# A fitted model's guesses for real and hypothetical materials (not first-principles results)

Q: What does ML-r2SCAN meta-GGA give for monoclinic SnGa₂Zr₅ (space group Cm)?
A: The shear modulus G is 62 GPa.

Task: estimate the ML-r2SCAN meta-GGA result for triclinic HfPbGeO₅ (space group P1̄).
Answer: shear modulus G 50 GPa